# A fitted model's guesses for known or invented materials

Calculations on AgIrS₂ in P6₃/mmc, hexagonal with ML-r2SCAN and HSE06 yield a static permittivity of 10.
With ML-r2SCAN meta-GGA, we obtain for Pb₂Ta₂O₇ in C2/m, monoclinic a static permittivity of 26.
With ML-r2SCAN meta-GGA, we obtain for YbPmZnO₄ in P1̄, triclinic an energy of formation of -3.0 eV per atom.
With ML-r2SCAN meta-GGA, we obtain for Zr₃Al₃Cr₁₆Ga₂ in F4̄3m, cubic a shear modulus of 74 GPa.